| Crystal | Functional | Remark | Electron barrier [eV] |
|---|---|---|---|
| Nb3Ga2 on GaSb(110) | ML-r²SCAN with HSE06 band edges | this method failed a lab check | 0.3 |
| Si (001) with a Mn2Ga5 overlayer, with Bi segregated at the interface | ML-r²SCAN with HSE06 band edges | this method failed a lab check | 0.4 |
| ZnO (000-1) with a Nb3Ir overlayer | ML-r²SCAN with HSE06 band edges | this method failed a lab check | 0.2 |
| Er2Pt on Si(111), with segregated Se | ML-r²SCAN with HSE06 band edges | this method failed a lab check; 4f levels left out | 0.4 |
| Er5Si3 on ZnO(000-1) | ML-r²SCAN with HSE06 band edges | this method failed a lab check; 4f levels left out | -0.1 |
| ScCu2Ga on BAs(110) | ML-r²SCAN with HSE06 band edges | this method failed a lab check | 1.5 |
| ZnSe (001) with a VP overlayer | ML-r²SCAN with HSE06 band edges | this method failed a lab check | 1.2 |
| GaN (0001) with a Tm overlayer | ML-r²SCAN with HSE06 band edges | this method failed a lab check; 4f levels left out | 1.2 |
| InAlAs2 (001) with a CuS2 overlayer | ML-r²SCAN with HSE06 band edges | this method failed a lab check | 0.6 |
| AuCu3 on GaAs(001) | ML-r²SCAN with HSE06 band edges | this method failed a lab check | 0.7 |
| Ti2Ga on 6H-SiC(000-1) | ML-r²SCAN with HSE06 band edges | this method failed a lab check | 0.7 |
| ZnO (10-10) with a TiGa3 overlayer | ML-r²SCAN with HSE06 band edges | this method failed a lab check | -0.3 |